Values estimated by a neural network (not simulated directly)

When ReVCa₈O₁₀ (space group P6₃/mmc, No. 194) is calculated with ML-r²SCAN+U, the mean electron effective mass is 2.3 electron masses.
We ran ML-r²SCAN+rVV10 on RbClO₄ (rubidium perchlorate) (space group P2₁/m, No. 11) and found that its mean electron effective mass is 0.6 electron masses.
We ran ML-r²SCAN+rVV10 on C₄H₁₀N₄Si (space group P2₁, No. 4) and found that its mean electron effective mass is 4 electron masses.
When C₁₇H₁₇VO₂Se (space group P2₁, No. 4) is calculated with ML-r²SCAN+rVV10, the mean electron effective mass is 15 electron masses.